At the ML model of the study of adsorption in HSE06+D4 (starting from r²SCAN's structures) level, the (101) face of gadolinium tantalum oxide (Gd2TaO5) [#84] shows an adsorption energy of OH by HSE06+D4 of -1.4 eV.
At the ML-r²SCAN level, La2AlSn8 [P4/mmm] shows a plasma frequency of 5.0 eV.
At the ML-r²SCAN+rVV10 with HSE06 band edges level, F-43m CdSe(110) on I-42d CuAlTe2(110) shows a valence offset (film less substrate) of -0.9 eV.
According to ML-HSE, a H interstitial defect (H_i) in ordered Hg0.25Cd0.75Se [#31] (remark: further charges may be stable) has a transition level above valence band (+1/0) of 1.1 eV.
At the ML-r²SCAN level, the (11-2) surface of K3Ni2TaO6 [C2/m] (from the bulk band edges) shows an ionization energy of 4.0 eV.
At the ML-r²SCAN level, Fe42Co31Ta5B22 glass (remark: a learned potential made the glass) shows a density of 8.5 g/cm³.
At the ML model of a dielectric-dependent hybrid+SOC level, the PbZr0.25Ti0.75O3/SrHf0.75Ti0.25O3 interface, coherently strained to (001)-oriented Sr0.5Pb0.5HfO3 (remark: this method failed a lab check) shows a hole barrier from the first layer into the second of 1.2 eV.
At the ML-r²SCAN+U level, Ni6AgTe2WO16 [P-1] shows a shear modulus of 51 GPa.
According to ML-GGA-PBEsol, the Pd-Hg compound PdHg3 [#221] has a bulk modulus of 88 GPa.
According to ML-HSE, Ba3Sr24InTeAs19 [#62] has an estimated band gap of 1.3 eV.
According to ML-r²SCAN+rVV10, a film of Ni(111) on Ti5Si3(10−10) (remark: this method failed a lab check) has a work of separation of 4.5 J/m².
According to ML-r²SCAN, amorphous In0.4Na0.38B0.22O0.93N0.127 (remark: a learned potential made the glass) has a static dielectric constant of 11.
At the ML-r²SCAN+rVV10 level, BaRaSn2TeSe2S [#146] shows a bulk modulus of 30 GPa.
At the ML-r²SCAN+rVV10 level, R32 Ni3Se2(10-11) on Fm-3m PbTe(100) (remark: this method failed a lab check) shows a work of separation of 0.6 J/m².
According to ML-r²SCAN+rVV10, C10H10N2O4 [#14] has a mean electron mass of 4 m_e.
At the ML-r²SCAN level, Zr4SiBN4 [#160] shows a bulk modulus of 235 GPa.
According to ML-r²SCAN, amorphous SiO2/HfO2 with a mixed-oxide dipole layer (75% Dy, 25% Nd) (remark: a learned potential made the glass; this method failed a lab check; the HfO2 is largely crystalline) has a threshold shift of -0.44 V.
At the ML-r²SCAN+rVV10 with HSE06 band edges level, monolayer h-BN on Ni(100) (remark: this method failed a lab check) shows an electron barrier of 2.2 eV.
At the ML-r²SCAN level, sodium barium rhenium oxide (NaBa2ReO6) [#47] shows a bulk modulus of 91 GPa.
According to ML-r²SCAN, Ba6Ho2BiBO12 [#13] has an electronic permittivity of 4.1.
At the ML model of a learned potential level, amorphous 41.8Sc2O3·58.2SiO2 shows a density of 3.2 g/cm³.
At the ML-r²SCAN+D3 level, amorphous Ag7Ge8Si3S82 (remark: a learned potential made the glass) shows a formation energy of -0.1 eV/atom.
According to ML-r²SCAN+rVV10, Nb2Se3 [P3m1] has a shear modulus of 40 GPa.
According to ML-r²SCAN+rVV10, a stack of two AsSTe3 monolayers (remark: this method failed a lab check) has a work of separation of 0.34 J/m².